Surrogate-model predictions

At the estimated HSE06 level, a pair made of substitutional Fe on the Hf site and the Co interstitial in monoclinic hafnium oxide (space group P21/c) (remark: shallow levels aren't counted) shows a trap level Et − Ev (3-/2-) of 5.51 eV.